Estimates for ideal, clean interfaces

{"formula": "P-3m1 SrMg2As2(0001) on Fm-3m CeO2(110)", "xc": "estimated r²SCAN+rVV10", "work of separation [J/m²]": 1.7}